| formula | theory | shortest distance across [Å] |
|---|---|---|
| monoclinic Pt₃Si(110) covered by fcc Au(111) | ML-r2SCAN+rVV10 | 2.58 |
| I-4 Zr3Te(110) on I41/amd TiO2(112) | ML-r2SCAN+rVV10 | 2.04 |
| trigonal Te(101̄0) covered by rock-salt InTe(111) | ML-r2SCAN+rVV10 | 2.99 |
| cubic NaF(100) covered by tetragonal BiOF(001), coincidence cell 2 | ML-r2SCAN+rVV10 | 2.44 |
| Pnma NiSi(111) on I4122 CdAs2(100) | ML-r2SCAN+rVV10 | 2.29 |
| cubic BAs(110) covered by scheelite CaWO₄(001) | ML-r2SCAN+rVV10 | 1.49 |
| chalcopyrite CaGeN₂(110) covered by cubic Ir(111) | ML-r2SCAN+rVV10 | 2.05 |
| antifluorite Na₂Te(111) covered by orthorhombic Al₂TiO₅(010) | ML-r2SCAN+rVV10 | 2.23 |
| tetragonal InPS₄(100) covered by tetragonal TaO₂(100) | ML-r2SCAN+rVV10 | 2.20 |
| cubic InP(110) covered by hexagonal NbN(101̄2), coincidence cell 2 | ML-r2SCAN+rVV10 | 2.45 |
| Pm-3m LaB6(111) on Cmcm ScGe(001) | ML-r2SCAN+rVV10 | 2.15 |
| trigonal Y₂O₃(0001) covered by monoclinic Ta₂Se₃(101̄) | ML-r2SCAN+rVV10 | 2.14 |
| orthorhombic SrZrO₃(001) covered by tetragonal AgAlSe₂(101) | ML-r2SCAN+rVV10 | 1.72 |
| orthorhombic MgB₇(011) covered by cubic GaSb(110) | ML-r2SCAN+rVV10 | 2.10 |
| A15 Nb₃Te(110) covered by cubic TiC(100) | ML-r2SCAN+rVV10 | 2.11 |
| Fm-3m SrF2(110) on I4/m Ba2CaWO6(112) | ML-r2SCAN+rVV10 | 2.29 |